Approximate values: calculated results with some random noise added.

In this work, the unrelaxed W_ad for crystalline TaZrN2 on amorphous HfSiO4 (remark: a learned potential made the glass) at the approximate r2SCAN level is 1.04 J/m^2.
In the approximate r2SCAN description of the In0.25Ga0.75N/GaN(0001) heterojunction with an interfacial Bi_N defect (0.95×10¹⁴ cm⁻²), the segregation energy from bulk GaN is about -0.99 eV.
For SnSb2Te4 on PtTe2, approximate r²SCAN+rVV10 with HSE06 band edges gives the barrier height for electrons going from PtTe2 to SnSb2Te4 as -0.24 eV.
With the approximate r2SCAN functional, the lowest energy found at a separation of 4.41 Å relative to the nearest-neighbor pair (charge state 0) for substitutional Mg on the Sc site paired with substitutional F on the O site in cubic Sc2O3 (Ia-3) works out to about 0.35 eV.
The approximate r2SCAN number for the segregation energy from bulk In0.5Ga0.5P of Si in place of Ga or In at the interface of In0.5Ga0.5P on GaAs(001) (1.56×10¹⁴ per cm²) is about 0.11 eV.
The approximate PBE0 E_b (positive = bound) for F_O[+1] + Ga_Al[0] ⇌ (F_O–Ga_Al)[+1] for F on O's site next to Ga on Al's site in theta-Al2O3 (C2/m) is 0.10 eV.
For a system consisting of Al on Ti's site next to Nb on Ti's site in tetragonal SrTiO3 (I4/mcm) (remark: sensitive to the host's soft mode; the perfect host can distort, which the reference lacks), the approximate r2SCAN E_b (positive = bound) for Al_Ti[-1] + Nb_Ti[+1] ⇌ (Al_Ti–Nb_Ti)[0] is about 0.1 eV.
Here the work per unit area to rigidly separate the interface for the GaS monolayer/Tl (0001) interface is given by approximate r²SCAN+rVV10 as about 0.91 J/m^2.
Approximate r2SCAN | Cd in the Au matrix (T = 850 K) | segregation energy at the most favorable site | about 0.1 eV
Q: What is the approximate HSE06 double donor level (+1/+2) above E_v for substitutional Ti on the Al site paired with substitutional Ge on the Al site in alpha-Al2O3 (R-3c)? A: about 3.45 eV.
According to approximate HSE06+SOC, the barrier height for holes going from Hg0.0625Zn0.375Mg0.5625S to Zn0.8125Cd0.1875Se for the Hg0.0625Zn0.375Mg0.5625S/ZnxCd1−xSe (x = 0.8125) interface on GaAs(110) equals about -0.9 eV.
With the approximate r2SCAN functional, the E_b (positive = bound) for Nb_Hf[+1] + N_i[+3] ⇌ (Nb_Hf–N_i)[+4] for a N interstitial paired with substitutional Nb on the Hf site in baddeleyite-type HfO2 (remark: Nb_Hf–N_i can rearrange into a lower defect; N_i can rearrange into a lower defect) works out to 0.02 eV.
As for the phosphorus dopant occupying germanium site 3, surrounded by 4 Ti, 2 Ge and 1 Si, in the film of an a-Ti0.50(Si,Ge)0.50-on-Si0.5Ge0.5 contact (sample 4), the n-SBH change with approximate HSE06 (Ansatz, unrelaxed) comes out at -0.10 eV.
The approximate r2SCAN functional places the relative energy for N-site substitution in the fourth GaN atomic layer (main interface site = 0) for the Al0.25Ga0.75N/GaN(0001) heterojunction with an interfacial Se_N defect (2.85×10¹⁴ cm⁻²) at 0.0 eV.
